Q: What does ML-DD-RSH-CAM give for H_{i} in strontium thiocyanate (Sr(SCN)2) [C2/c, No. 15] (remark: further charges may be stable)?
A: The transition level above valence band (+1/0) is 3.2 eV.

Q: What does ML-r²SCAN with HSE06 band edges give for interstitial O in ZrO2 [Pnma] (remark: further charges may be stable)?
A: The transition level above valence band (+1/0) is 1.0 eV.

Q: What does ML-r²SCAN+rVV10 with HSE06 band edges give for Ba_{Cs} in dicesium selenide (Cs2Se) [Fdd2, No. 43] (remark: further charges may be stable)?
A: The transition level above valence band (+1/0) is 2.5 eV.

Task: estimate the ML-r²SCAN with HSE06 band edges result for P on Si's site in Ca3Al3NbSi2O14 [P321] (remark: further charges may be stable).
Answer: transition level above valence band (+1/0) 4.5 eV

Task: estimate the ML-HSE06 result for substitutional vanadium on the Co site in Al1 Co2 Rh3 S8 [R-3m, No. 166] (remark: further charges may be stable).
Answer: transition level above valence band (+1/0) 1.1 eV

Task: estimate the ML-HSE06 result for La_{Ba} in Ag2 Ba1 Mg1 O8 V2 [P-3, No. 147] (remark: further charges may be stable).
Answer: transition level above valence band (+1/0) 3.3 eV

Q: What does ML-r²SCAN with HSE06 band edges give for P_{O} in Ca2 O10 Sr3 [Cmcm, No. 63] (remark: further charges may be stable)?
A: The transition level above valence band (+1/0) is 1.6 eV.

Task: estimate the ML-HSE06 result for Te_{N} in Ga1 N1 O1 Zn1 [Pca2_1, No. 29] (remark: further charges may be stable).
Answer: transition level above valence band (+1/0) 2.7 eV

Task: estimate the ML-HSE06 result for Br on Te's site in P2Te3 [P21/c] (remark: further charges may be stable).
Answer: transition level above valence band (+1/0) 0.8 eV

Q: What does ML-r²SCAN with HSE06 band edges give for Sc vacancy in BaSc2O(BO3)2 [R32] (remark: further charges may be stable)?
A: The transition level above valence band (+1/0) is 1.4 eV.

Task: estimate the ML-HSE06 result for interstitial S in Th8Si7GeS32 [P2/c] (remark: further charges may be stable).
Answer: transition level above valence band (+1/0) 0.7 eV

Task: estimate the ML-r²SCAN with HSE06 band edges result for S_{Sn} in S6 Si2 Sn1 [C2/c, No. 15] (remark: further charges may be stable).
Answer: transition level above valence band (+1/0) 0.7 eV

Task: estimate the ML-HSE06 result for Te_{Al} in Ag10 Al6 Sc4 Se5 Te15 [Cm, No. 8] (remark: further charges may be stable).
Answer: transition level above valence band (+1/0) 0.3 eV

Q: What does ML-HSE06 give for Mo_{V} in O11 Se2 V2 [C2/c, No. 15] (remark: further charges may be stable)?
A: The transition level above valence band (+1/0) is 2.5 eV.

Q: What does ML-HSE06 give for Nb on As's site in AgCu2AsS4 [I-42m] (remark: further charges may be stable)?
A: The transition level above valence band (+1/0) is 0.0 eV.

Q: What does ML-DD-RSH-CAM give for V_{As} in As1 Na1 Zn1 [Pnma, No. 62] (remark: further charges may be stable)?
A: The transition level above valence band (+1/0) is 0.9 eV.